Estimates, from a fitted model

compound | ML-estimated thermal conductivity λ [W/(m K)]
ZnSnP0.7As1.3: 2.95
Hg2GeS4: 0.83
monoclinic V2H16Ni3O16 (#12): 2.05
Zr0.15Sc0.85Co5P3: 4.29
CrSi4H4HgO10: 2.07
Lu2In5Bi3SeO14: 1.25
GaN0.94P0.06: 48.5
Nd3Al5O12: 8.3